Estimates, from a fitted model

For each compound: ML-estimated band gap [electron-volts]; ML-estimated volume per atom [Å³]
Rb2Hg6S7, 1.60 27
Al2TlAgSe4, 2.11 26
K0.1Cs0.9Br, 6.90 40
ZnTe0.95Se0.05, 2.21 28
CsPb0.51Sn0.49I3, 1.34 47
Rb3TcSn2I6Br5, 1.52 39
YbVS, 0.19 18.2
I2Nb4Se4O19, 2.92 15.4
NaGdTe3O8, 3.76 15.8
NPRu (Pmn21), 1.35 11.5
Al0.99Ga0.01N, 6.10 10.4
AlGaAg2S4 (I-4), 3.01 21
Bi4BrO4F3, 3.21 16.1
V0.9Pb0.1Br3, 1.67 28
MgC2(SN)2, 4.72 17.3
Al0.1Fe0.9O2H, 2.33 8.7
Ca2O6SbYb, 3.37 12.8
RbAs(PSe3)2, 2.09 28
Co0.9Mn0.1P2O4, 3.44 13.1
K4Zr3Se14.85N0.15, 1.81 28
Mg0.2Mn0.8I2 (P-3m1), 4.00 35
KLa0.85Ag0.15GeS4, 3.02 26
Na3NP2O7, 4.83 12.7
BaBIO2, 4.89 22
HgO0.9F0.1, 2.24 16.1
CaMnTeO5.94S0.06, 2.27 12.3
Rb2LiEuBr6, 2.53 33
CsLaGeTe4, 1.37 39
BaPO2N, 5.49 15.1
Ag5P(Se2Cl)2, 2.25 23
Li2NaScI6, 2.96 34
AgNaS3, 1.97 22